Neural-network predictions for possibly hypothetical materials

Crystal	Symmetry	System	Theory	Remark	Result
NiGe (101) (Pnma) on top of Mg3P2O8 (011) (P21/c)	-	-	ML-r²SCAN+rVV10 with HSE06 band edges	this method failed a lab check	n-type barrier height 2.96 eV
Ba1 Be1 Se4 Si1	Ama2	Si diffusion via vacancies, ion charge: 2, path: the easiest	ML-r²SCAN+rVV10 on a learned potential's paths	-	barrier height for migration 1.17 eV
(0001)-oriented Ga1 Se8 Ti4 surface	R-3m	-	ML-RPBE	-	DFT-RPBE adsorption energy E_ads of N 1.12 eV
NiFSn	P21/m	-	ML-hybrid DFT (HSE06)	-	estimated band gap 0.00 eV